These calculated values have been blurred a little, so none is exact

| Crystal | Case | Theory | Remark | Energy of the +1/-1 transition below the conduction band bottom [eV] |
|---|---|---|---|---|
| ferroelectric orthorhombic HfO2 | nearest-neighbour pair of F on the O sublattice and the Mg_Hf substitutional defect | approximate HSE06 | the host may rearrange around F_O–Mg_Hf(+1) | 5.12 |